# Approximate values from a learned model for materials that may not exist (not first-principles results)

Calculations on ferroelectric CsH2PO4 with ML-r2SCAN yield a max. longitudinal piezo coefficient d of 3.6 pC/N. With ML-r²SCAN and HSE06, we obtain for MgRuTaO6 (magnesium ruthenium tantalum oxide) [P4_2nm] a max. longitudinal piezo coefficient d of 2.2 pC/N. With ML-r²SCAN+rVV10 and r²SCAN, we obtain for CsLuGeS4 [P1] a max. longitudinal piezo coefficient d of 3.4 pC/N. With ML-r2SCAN, we obtain for MgSc2GeN4 [I-42m] a max. longitudinal piezo coefficient d of 15.1 pC/N.